Rough figures, taken from calculations and perturbed at random.

The binding energy (positive if they attract) (between neutral defects) obtained with approximate HSE06 hybrid DFT for a Ge–N defect pair (Ge_Ga–N_O) in β-Ga2O3 is 2.3 eV.
Applied to a C–O defect pair (C_Si–O_C) in beta-SiC, approximate r2SCAN meta-GGA gives the transition level above valence band (+2/+1) as about 0.9 eV.
Estimated binding energy (positive if they attract) (S_O(+1) + Zr_Si(0) → S_O–Zr_Si(+1)) for a S–Zr defect pair (S_O–Zr_Si) in α-quartz SiO2 (P3221) (approximate r2SCAN meta-GGA): 0.4 eV.
Next is the InP/In0.6875Al0.3125As heterojunction, strained to InP (110), where approximate HSE06+SOC puts the electron barrier from the first layer into the second at about 0.16 eV.
Entry for the Cu (111)/ML WSSe (Se side down) contact (remark: this method failed a lab check: a barrier's change between two contacts, against spectra): approximate r2SCAN+rVV10 with HSE06 band edges electron barrier = about 0.8 eV.
The approximate r2SCAN meta-GGA functional places the segregation energy (from the interior of GaSb) for nitrogen occupying the antimony site at the boundary between the InAs layer and the underlying GaSb(001) (0.66×10¹⁴ per cm²) at about -0.39 eV.
The approximate HSE06 hybrid DFT data give the transition level above valence band (-3/-4) for a C–vacancy defect pair (C_Al–Vac_Al) in α-Al2O3 (R-3c) (remark: C_Al–v_Al(-3) may not be converged; C_Al–v_Al(-4) may not be converged) as about 6.71 eV.
